# Values estimated by a neural network for known or invented materials (not first-principles results)

ErTeI [No. 59] / ML-HSE06 / electronic permittivity 5.64
Sn$_{3}$Ti/HfO$_{2}$ / ML-r²SCAN (remark: a learned potential made the glass; this method failed a lab check) / effective work function 3.96 eV
amorphous Ga$_{29}$Si$_{23}$S$_{48}$ (at.%) / an ML model of a learned potential / density 2.90 g/cm³
Mo$_{4}$Rh$_{2}$Ir$_{3}$ [No. 12] / ML-r²SCAN / bulk modulus 319 GPa
IrSiTe [No. 14] / ML-r²SCAN / formation energy -0.56 eV per atom
BaY$_{4}$U$_{5}$AgSe$_{11}$ [No. 82] / ML-r2SCAN+rVV10 / shear modulus 32.6 GPa
GeTe$_{2}$ (germanium ditelluride) [No. 122] / ML-r2SCAN and r2SCAN+rVV10 / static dielectric constant 14.6
Mg$_{5}$Cr$_{2}$SiAgRh$_{4}$ [No. 71] / ML-PBEsol+SOC / resistivity at 300 K 41.8 μΩ cm
MgSnAsP [Cc], (13-1) surface / ML-r²SCAN / ionization potential 5.37 eV
CuRh$_{6}$Au [No. 123] / ML-r²SCAN / shear modulus 98 GPa
Fe$_{2}$Ti$_{8}$O$_{19}$ [No. 38] / ML-r2SCAN+U / bulk modulus 209 GPa
NiCr$_{11}$S$_{16}$ [No. 2] / ML-HSE06 / predicted band gap 0.06 eV
K3As11 [Cm] / ML-HSEsol / predicted band gap 1.69 eV
Ta(100)/monolayer WSi$_{2}$N$_{4}$ / ML-r2SCAN+rVV10 with HSE06 band edges (remark: this method failed a lab check) / electron barrier 0.24 eV
crystalline Ti$_{3}$ZrN$_{4}$/SiO$_{2}$ / ML-r²SCAN (remark: a learned potential made the glass; this method failed a lab check) / effective work function 3.35 eV
amorphous In$_{24}$Ge$_{38}$S$_{38}$ (at.%) / ML-r2SCAN with HSE06's shift (remark: a learned potential made the glass; this method failed a lab check) / predicted Tauc gap 0.51 eV